Machine-learning estimates, not calculations

Formula; Theory; Remark; Separation work [J m⁻²]
Pnma TiB(001) on Cmcm SrSn(111); ML-predicted r2SCAN+rVV10; -; 2.3
BaBiO3 (111) with a TmTl (110) overlayer; ML-predicted r2SCAN+rVV10; this method failed a lab check: work of separation; 3.7
CaGeN2 (110) with an Os (10-11) overlayer; ML-predicted r2SCAN+rVV10; this method failed a lab check: work of separation; 2.6
VP (10-10) with a Ti2AlN (0001) overlayer; ML-predicted r2SCAN+rVV10; -; 3.8
P63/mmc AuSn(10-10) on R32 Ni3Se2(10-11); ML-predicted r2SCAN+rVV10; -; 1
Ti3AlN (100) with a ZrPtGe (101) overlayer; ML-predicted r2SCAN+rVV10; -; 3.3
InSe (0001) [P-6m2] with a Rb2PtCl6 (111) overlayer; ML-predicted r2SCAN+rVV10; -; 0.2
Pt2Ge3 (100) with a NiSi (011) overlayer; ML-predicted r2SCAN+rVV10; -; 2.7
Ni3Se2 (10-11) with a K (100) overlayer; ML-predicted r2SCAN+rVV10; -; 1.1
MnPS3 (001) with a Ti5Al2C3 (0001) overlayer; ML-predicted r2SCAN+rVV10; this method failed a lab check: work of separation; 3.4
P42/mnm FeF2(001) on Fm-3m LuN(100); ML-predicted r2SCAN+rVV10; -; 2.2
YScO3 (100) with a Ta (110) overlayer; ML-predicted r2SCAN+rVV10; this method failed a lab check: work of separation; 2.2
C2/m Ni3Sn4(001) on Pnnm NiSb2(110); ML-predicted r2SCAN+rVV10; -; 1.8
Cu3PSe4 (010) with a VTc (110) overlayer; ML-predicted r2SCAN+rVV10; this method failed a lab check: work of separation; 2.9
Ag2O (110) with a TlCl (110) overlayer; ML-predicted r2SCAN+rVV10; -; 0.9
hexagonal Si3N4 (10-10) with an YPd3 (111) overlayer; ML-predicted r2SCAN+rVV10; this method failed a lab check: work of separation; 2.6
I4/m Zr5Te4(110) on I4/mmm Pt2Si(100); ML-predicted r2SCAN+rVV10; -; 1.6
Nb3Sn (100) with a TiRe (110) overlayer; ML-predicted r2SCAN+rVV10; -; 4.5
Pm-3m RuAl(110) on P4/nmm TaMoN(001); ML-predicted r2SCAN+rVV10; -; 2.7
NaBr (100) with a Cu2ZnGeTe4 (001) overlayer; ML-predicted r2SCAN+rVV10; -; 0.3
P63/mmc Mg(10-10) on Pnma NiSi(011); ML-predicted r2SCAN+rVV10; -; 2.6
Ni3Ge (111) with a NiMnSb (100) overlayer; ML-predicted r2SCAN+rVV10; -; 3
ZrAl3 (001) with a NbIr3 (111) overlayer; ML-predicted r2SCAN+rVV10; -; 4.8
Ir2P (110) with a hexagonal NbN (10-10) overlayer; ML-predicted r2SCAN+rVV10; -; 2.2
Cu3AsS4 (010) with a PdHg (101) overlayer; ML-predicted r2SCAN+rVV10; this method failed a lab check: work of separation; 1
Nb3Se4 (11-20) with an Os (10-10) overlayer; ML-predicted r2SCAN+rVV10; -; 2.2
P42/mnm MoO2(100) on R-3c GaF3(0001); ML-predicted r2SCAN+rVV10; this method failed a lab check: work of separation; 1.4
LiC (101) with a La2O2Te (102) overlayer; ML-predicted r2SCAN+rVV10; -; 0.7
YF3 (111) with a Nb (110) overlayer; ML-predicted r2SCAN+rVV10; this method failed a lab check: work of separation; 1
cubic C (100) with a CuMnAs (001) overlayer; ML-predicted r2SCAN+rVV10; this method failed a lab check: work of separation; 4.6
SrCaGe (100) with a NbAs (103) overlayer; ML-predicted r2SCAN+rVV10; this method failed a lab check: work of separation; 1.1
ZnSe (100) with a Lu (10-10) overlayer; ML-predicted r2SCAN+rVV10; this method failed a lab check: work of separation; 2.8